Estimates, from a fitted model

ML-estimated thermal conductivity λ [W/(m K)]
CrLiF₄: 2.78
FeNi₂: 131
AgLaCs₂Cl₆ (space group Fm3̄m, No. 225): 0.415
Cu3NbS3.51Se0.49: 2.84
AlSiNi: 67
Mn₃Ga₂K₂: 2.99
Mg₂YbAs₂: 3.57
KYTe₂O₈: 2.89
BaZnGeO₄ (barium zinc germanate): 2.50
Si₃Au₂N₆: 20.2
Zn₀.₉₈Cd₀.₀₂Sb: 3.01
GaNaSi₃O₈: 2.36
CaTiGe₂O₇: 2.78
CoGdO₃: 5.6
SmKP₂: 2.13
RhZnInS₄ (space group I4̄, No. 82): 3.09
NdP₂Au₂: 13.7
YAsPd (space group F4̄3m, No. 216): 2.38
AlGd₃O₆: 3.06
NdCuSeCl: 1.07
NbGd₃O₇ (space group Fm3̄m, No. 225): 0.98
ZrSe₅: 2.14
CdHfO₃ (cadmium hafnate): 5.3
Na3AuSe2: 1.27
Cu₀.₄₂₇₅K₀.₀₂₂₅Ag₀.₅InTe₂: 1.41
In₈Zn₃Te₁₅: 1.72
Mn₄PrP₁₂: 5.9
TmPdP: 3.02
MnGeSe₃: 2.78
Ga₀.₈₆Hg₀.₁₄Sb₀.₉Te₀.₁: 2.66
Cr₂MnNa₆Ge₂Se₁₁: 0.86
Zr1.12Ir0.98Sb0.765Al0.135: 4.27